Estimates, from a fitted model

# ML-estimated Debye temperature [K]; ML-estimated volume per atom [Å³]; ML-estimated thermal conductivity κ [W/(cm K)]
YRh3B0.3C0.7, 364, 14.1, 0.112
CaGa2Se2S2, 260, 24, 0.0160
tetragonal Na0.776I0.024RhAs [P4/nmm], 259, 18.5, 0.075
Na0.39Ca0.61Cu3Ru4O12, 523, 10.2, 0.059
ScCo2Si2, 526, 13.7, 0.387
LaIrAsO, 279, 18.3, 0.0477
Cu7S5, 286, 15.8, 0.0239
TmMgCu4, 295, 15.4, 0.424